| compound | symmetry | method | ratio of absorption cross-section to particle volume for a small sphere suspended in water at wavelengths of 400 to 700 nm [μm²/μm³] |
|---|---|---|---|
| Ce$_{7}$Zr$_{4}$H$_{8}$Os$_{7}$Au$_{7}$ | P$\bar{3}$1m | ML-r2SCAN meta-GGA | 14.3 |
| Mg$_{9}$Al$_{8}$Ga$_{9}$Sn$_{3}$Pd$_{2}$ | P6$_{3}$/mmc | ML-r2SCAN meta-GGA | 7.56 |
| Ca4ZnFe3O12 | Im-3m | ML-r2SCAN+U | 17.3 |
| Ca$_{2}$Mg$_{4}$RhIr | Amm2 | ML-r2SCAN meta-GGA | 23.5 |
| NbRh$_{2}$Ni | P4/mmm | ML-r2SCAN meta-GGA | 6.19 |
| SrPt$_{4}$In | F$\bar{4}$3m | ML-r2SCAN meta-GGA | 14.4 |
| SmVAl$_{2}$ | Cmcm | ML-r2SCAN meta-GGA | 13.7 |
| Sr2SiPt4P3 | P-4m2 | ML-r2SCAN meta-GGA | 24.0 |
| CaPdFe2 | R-3m | ML-r2SCAN meta-GGA | 20.3 |
| Ra3Sr9Sb4Se4 | I4mm | ML-r2SCAN+rVV10 | 6.39 |
| Ti$_{4}$Bi$_{2}$N | P2 | ML-r2SCAN+rVV10 | 12.9 |
| Nb6Mo5Ga | Immm | ML-r2SCAN meta-GGA | 10.0 |